Fm-3m YP(100) on P63mc AlN(11-20) / ML-r²SCAN+rVV10 with HSE06 band edges (remark: this method failed a lab check) / Φ_Bn: 2.88 eV
junction between In₀.₁₂₅Al₀.₁₈₇₅Ga₀.₆₈₇₅N and Mg₀.₁₂₅Cd₀.₂₅Zn₀.₆₂₅O (substrate: Cd₀.₀₆₂₅Zn₀.₉₃₇₅O(101̄0)) / ML-HSE06 + SOC (remark: this method failed a lab check) / valence band offset ΔE_v (positive if lower in the second layer): 0.01 eV
BaCaSe2 in P4/nmm, K on Ba's site / ML-r²SCAN+rVV10 with HSE06 band edges (remark: further charges may be stable) / (0/−) CTL above the VBM: 0.31 eV
tetragonal PrOBr (001)/cubic Si (100) interface, coincidence cell 2 / ML-r²SCAN+rVV10 with HSE06 band edges (remark: 4f levels left out) / valence band offset ΔE_v (positive if lower in the substrate): -2.77 eV
(111)-oriented Hf₂Ge₃Si surface in #38 / ML-DFT-r2SCAN / work function Φ: 4.33 eV
Ni (001)/Ti-terminated CaTiO₃ (010) / ML-r²SCAN+rVV10 with HSE06 band edges / Φ_Bn: 0.57 eV
ZnSr₂SbAs in #36, at 300 K / ML-r²SCAN+rVV10 / isotopically pure lattice thermal conductivity: 1.77 W/(m K)
In2NbO3 in P21, (10-2) surface / ML-DFT-r2SCAN / work function Φ: 3.85 eV